Machine-learning estimates for possibly hypothetical materials.

Q: What does ML-r²SCAN give for the (001) surface of TaFe2Ru (P4mm)?
A: The work function is 3.88 eV.

Task: estimate the ML-r²SCAN+rVV10 result for the Ga₇Pt₂Ca(105) surface (I4/mmm).
Answer: work function 3.98 eV